compound & space group & system & method & remark & transition level above valence band (0/-1) [eV] \\
\hline
orthorhombic Na3AlAs2 & Ibam & missing As atom (v_As) & ML-r²SCAN with HSE06 band edges & further charges may be stable & 1.55 \\
orthorhombic MgZnSe2 & Pna2_1 & substitutional Al impurity at the Zn site (Al_Zn) & ML-r²SCAN+rVV10 with HSE06 band edges & further charges may be stable & 3.18 \\
InAlP2 & I-42d & Sn on In's site & ML-DD-RSH-CAM & further charges may be stable & 2.37 \\
YSi3N5 & P212121 & Cr on Y's site & ML-r²SCAN with HSE06 band edges & further charges may be stable & 2.57 \\
orthorhombic Mn3PS4 & Pmn2_1 & S self-interstitial (S_i) & ML-hybrid DFT (HSE06) & further charges may be stable & 1.48 \\
tetragonal Mg2AuGaSe4 & I-42m & missing Au atom (v_Au) & ML-hybrid DFT (HSE06) & further charges may be stable & 0.20 \\
trigonal KLiBe2As2 & P-3m1 & missing As atom (v_As) & ML-r²SCAN with HSE06 band edges & further charges may be stable & 1.89 \\
cubic In7GaP8 & F-43m & substitutional Mg impurity at the In site (Mg_In) & ML-r²SCAN+rVV10 with HSE06 band edges & further charges may be stable & 0.04 \\
monoclinic Pd(NO3)2 & P2_1/c & substitutional F impurity at the O site (F_O) & ML-DD-RSH-CAM & further charges may be stable & 3.53 \\
cubic ZnS & F-43m & missing Zn atom (v_Zn) & ML-DFT (r2SCAN) & further charges may be stable & 0.78 \\
PbCl2-type CaF2 & - & substitutional Li impurity at the Ca site (Li_Ca) & ML-hybrid DFT (HSE06) & further charges may be stable & 1.13 \\
monoclinic BaTeF6 & P2_1/m & substitutional I impurity at the Te site (I_Te) & ML-r²SCAN with HSE06 band edges & further charges may be stable & 3.81 \\
monoclinic Ca2V2O7 & C2/m & substitutional Mo impurity at the vanadium site (Mo_V) & ML-hybrid DFT (HSE06) & further charges may be stable & 4.38 \\
triclinic GaAl3O6 & P-1 & substitutional Be impurity at the Ga site (Be_Ga) & ML-DD-RSH-CAM & further charges may be stable & 2.72 \\
orthorhombic TmAgS2 & P2_12_12_1 & missing Ag atom (v_Ag) & ML-r²SCAN with HSE06 band edges & further charges may be stable; 4f levels left out & 0.06 \\
K2CaAs4O12 & I-4 & K vacancy & ML-r²SCAN with HSE06 band edges & further charges may be stable & 1.63 \\
Fe2TiSi & Fm-3m & B on Si's site & ML-r²SCAN with HSE06 band edges & further charges may be stable & 0.06 \\
AlMg2GaS4 & I-42m & S vacancy & ML-DD-RSH-CAM & further charges may be stable & 2.94 \\
rhombohedral Mg3V2O8 & R-3m & substitutional Si impurity at the vanadium site (Si_V) & ML-r²SCAN with HSE06 band edges & further charges may be stable & 1.50 \\
MgCd3Te4 & P-43m & Fe on Mg's site & ML-r²SCAN+rVV10 with HSE06 band edges & further charges may be stable & 1.95 \\
tetragonal AgAlS2 & I-42d & substitutional N impurity at the S site (N_S) & ML-r²SCAN with HSE06 band edges & further charges may be stable & 0.88 \\
orthorhombic Cs5Rb4AgSb2As3 & Pbcm & Sb on the Ag site (Sb_Ag) & ML-DD-RSH-CAM & further charges may be stable & 1.33 \\
rhombohedral BeAlSbS & R3m & Sb on the S site (Sb_S) & ML-hybrid DFT (HSE06) & further charges may be stable & 0.15 \\
CoSb2S4 & P42/mbc & N on S's site & ML-hybrid DFT (HSE06) & further charges may be stable & 0.30 \\